Predictions of a model fitted to DFT (not first-principles results).

Task: estimate the ML-r2SCAN+rVV10 result for a single Au ↔ Te site swap in Au₄Ba₄Si₂Te₉ in #55 (charge: 0).
Answer: antisite pair formation energy (nearby sites) 1.8 eV

Q: What does ML-r2SCAN give for the Ca_Ba + Ba_Ca antisite pair in rhombohedral barium calcium molybdenum oxide BaCa₂MoO₆ in R3̄, rhombohedral (charge: 0)?
A: The antisite pair formation energy (nearby sites) is 0.8 eV.

Task: estimate the ML-r2SCAN result for the Ba_Cu + Cu_Ba antisite pair in rhombohedral Ba-Cu compound Ba₂Cu₇ in R3̄m, rhombohedral (charge: 0).
Answer: antisite pair formation energy (nearby sites) 2.6 eV

Task: estimate the ML-r2SCAN result for the Th_Cs + Cs_Th antisite pair in orthorhombic cesium thorium fluoride Cs₂ThF₆ in Immm, orthorhombic (charge: 0).
Answer: antisite pair formation energy (nearby sites) 2.8 eV